Surrogate-model predictions

{"compound": "monoclinic HfO2", "space_group": "P21/c", "system": "W on Hf's site next to interstitial Cu", "method": "ML-estimated HSE", "binding energy Eb (positive = bound) for neutral pair from neutral constituents [eV]": 0.96}
{"compound": "gallium nitride", "system": "W-Ta pair (WGa–TaGa)", "method": "ML-HSE", "binding energy Eb (positive = bound) for Ta_Ga•• + W_Ga•• -> (Ta_Ga–W_Ga)•••• [eV]": -1.62}
{"compound": "β-Ga2O3", "space_group": "C2/m", "system": "As on O's site next to Br on O's site", "method": "ML-estimated HSE", "binding energy Eb (positive = bound) for As_O••••• + Br_O• -> (As_O–Br_O)•••••• [eV]": -1.1}
{"compound": "rutile germanium dioxide", "space_group": "P4_2/mnm, tetragonal", "system": "pair made of a vanadium interstitial defect and Ge-site B", "method": "ML-HSE", "binding energy Eb (positive = bound) for B_Ge′ + vanadium_i•• -> (B_Ge–vanadium_i)• [eV]": 2.06}
{"compound": "cubic yttrium oxide", "system": "Hf-C pair (HfY–CO)", "method": "estimated HSE", "binding energy Eb (positive = bound) for C_O× + Hf_Y• -> (C_O–Hf_Y)• [eV]": 0.65}
{"compound": "α-alumina", "system": "Zr-Ta pair (ZrAl–TaAl)", "method": "ML-estimated HSE", "binding energy Eb (positive = bound) for neutral pair from neutral constituents [eV]": 1.52}
{"compound": "quartz (silica)", "space_group": "P3_221, trigonal", "system": "K-K pair (K_i–K_i)", "method": "ML-estimated HSE", "binding energy Eb (positive = bound) for Fermi level in the middle of the gap [eV]": -0.95}
{"compound": "diamond cubic Si", "space_group": "Fd-3m", "system": "C on Si's site next to interstitial vanadium (V, which isn't a vacancy)", "method": "ML-estimated HSE", "binding energy Eb (positive = bound) for C_Si× + vanadium_i• -> (C_Si–vanadium_i)• [eV]": 0.08}
{"compound": "cubic Sc2O3", "space_group": "Ia-3", "system": "interstitial Fe next to interstitial H", "method": "estimated HSE", "binding energy Eb (positive = bound) for Fermi level in the middle of the gap [eV]": -0.18}
{"compound": "bixbyite indium oxide", "system": "C-B pair (CO–BIn)", "method": "surrogate HSE", "binding energy Eb (positive = bound) for B_In× + C_O•••• -> (B_In–C_O)•••• [eV]": 2.26}
{"compound": "baddeleyite (zirconia)", "system": "Sn-Re pair (SnZr–ReZr)", "method": "ML-predicted HSE", "binding energy Eb (positive = bound) for neutral pair from neutral constituents [eV]": 0.05}
{"compound": "C", "space_group": "Fd-3m", "system": "Co on C's site next to Ge on C's site", "method": "ML-predicted HSE", "binding energy Eb (positive = bound) for Co_C• + Ge_C× -> (Co_C–Ge_C)• [eV]": -0.29}
{"compound": "beta-Si3N4", "space_group": "P63/m", "system": "C on N's site next to Li on Si's site", "method": "estimated HSE", "binding energy Eb (positive = bound) for Fermi level at the conduction band minimum [eV]": -2.31}
{"compound": "monoclinic ordered Hf0.5Zr0.5O2", "space_group": "Pc, monoclinic", "system": "In-C pair (InHf–CO), alloy in an ordered configuration", "method": "ML-HSE", "binding energy Eb (positive = bound) for neutral pair from neutral constituents [eV]": 3.06}
{"compound": "germanium", "system": "Cu-Sb pair (Cu_i–Sb_Ge)", "method": "ML-predicted HSE", "binding energy Eb (positive = bound) for Sb_Ge• + Cu_i• + 2 e⁻ -> (Sb_Ge–Cu_i)× [eV]": -0.11}
{"compound": "antiferrodistortive strontium titanate", "system": "Zr-Se pair (ZrSr–SeO)", "method": "estimated HSE", "binding energy Eb (positive = bound) for Se_O× + Zr_Sr•• -> (Se_O–Zr_Sr)•• [eV]": 0.3}
{"compound": "indium phosphide", "system": "vacancy-Ga pair (VP–GaP)", "method": "ML-HSE", "binding energy Eb (positive = bound) for Ga_P× + V_P• -> (Ga_P–V_P)• [eV]": 0.73}
{"compound": "zinc-blende silicon carbide", "system": "Na-H pair (Na_i–H_i)", "method": "surrogate HSE", "binding energy Eb (positive = bound) for H_i• + Na_i• -> (H_i–Na_i)•• [eV]": -0.15}
{"compound": "zinc oxide", "system": "Sn-O pair (SnZn–OZn)", "method": "ML-HSE", "binding energy Eb (positive = bound) for neutral pair from neutral constituents [eV]": 2.6}
{"compound": "aluminum nitride", "system": "Mn-B pair (MnAl–BAl)", "method": "ML-predicted HSE", "binding energy Eb (positive = bound) for B_Al× + Mn_Al•• -> (B_Al–Mn_Al)•• [eV]": 0.45}
{"compound": "zinc-blende Si0.5Ge0.5", "system": "vacancy-Sn pair (VSi–SnGe), alloy in an ordered configuration", "method": "ML-HSE", "binding energy Eb (positive = bound) for Sn_Ge× + V_Si′ -> (Sn_Ge–V_Si)′ [eV]": 0.71}
{"compound": "zinc-blende CdTe", "space_group": "F-43m", "system": "C on Te's site next to a vacancy of Te", "method": "surrogate HSE", "binding energy Eb (positive = bound) for neutral pair from neutral constituents [eV]": 2.49}
{"compound": "ceria (CeO2)", "space_group": "Fm-3m, cubic", "system": "Li-N pair (Li_i–N_O)", "method": "surrogate HSE", "binding energy Eb (positive = bound) for N_O• + Li_i• -> (N_O–Li_i)•• [eV]": 0.16}
{"compound": "zircon-type hafnium silicate", "system": "vacancy-Zn pair (VHf–ZnSi)", "method": "estimated HSE", "binding energy Eb (positive = bound) for Fermi level at the conduction band minimum [eV]": -2.01}